Estimated by a model fitted to DFT

* Im-3m W(100) on P63/mcm Zr5Ge3(10-10): ML-estimated r²SCAN+rVV10 work of separation 4.8 J/m^2
* Cmcm YSi(111) on Cmcm DyCl3(010): ML-estimated r²SCAN+rVV10 (remark: this method failed a lab check: work of separation) work of separation 0.7 J/m^2
* Ru$_{4}$Si$_{3}$(001)/Pt$_{2}$B(0001): ML-estimated r²SCAN+rVV10 work of separation 3.7 J/m^2
* K(110)/Bi$_{2}$O$_{3}$($\bar{1}$01) interface: ML-estimated r²SCAN+rVV10 (remark: this method failed a lab check: a work of adhesion's change between two substrates) work of separation 0.7 J/m^2
* NbIr$_{3}$(100)/MgIn$_{2}$S$_{4}$(100): ML-estimated r²SCAN+rVV10 (remark: this method failed a lab check: work of separation) work of separation 2.5 J/m^2
* R-3m SmSI(0001) on R-3m RbTmS2(10-14): ML-estimated r²SCAN+rVV10 work of separation 0.3 J/m^2
* HfIr$_{3}$(100)/Sb$_{2}$S$_{3}$(101): ML-estimated r²SCAN+rVV10 (remark: this method failed a lab check: work of separation) work of separation 3.4 J/m^2
* Fm-3m Co2FeAl(100) on R-3m Ba2NF(10-14): ML-estimated r²SCAN+rVV10 (remark: this method failed a lab check: work of separation) work of separation 2.2 J/m^2
* AgGaTe$_{2}$(110)/FeSi(110): ML-estimated r²SCAN+rVV10 work of separation 1.8 J/m^2
* InGaP$_{2}$(001) [zincblende (100)]/BaH$_{2}$(100): ML-estimated r²SCAN+rVV10 work of separation 1.4 J/m^2
* YB$_{2}$(10$\bar{1}$1)/NiSb(0001): ML-estimated r²SCAN+rVV10 work of separation 3.4 J/m^2
* Sb$_{2}$Te(0001)/MgI$_{2}$(0001): ML-estimated r²SCAN+rVV10 (remark: this method failed a lab check: work of separation) work of separation 0.2 J/m^2
* ZnGa$_{2}$O$_{4}$(100)/MgS(100): ML-estimated r²SCAN+rVV10 work of separation 1.2 J/m^2
* Pnma ZrGe(001) on P42/nmc HfO2(001): ML-estimated r²SCAN+rVV10 (remark: this method failed a lab check: work of separation) work of separation 1.4 J/m^2
* Pd$_{3}$Sn(110)/LiAlSi(110): ML-estimated r²SCAN+rVV10 (remark: this method failed a lab check: work of separation) work of separation 2.9 J/m^2
* I-42d AgGaTe2(101) on P42/m PdS(100): ML-estimated r²SCAN+rVV10 work of separation 0.7 J/m^2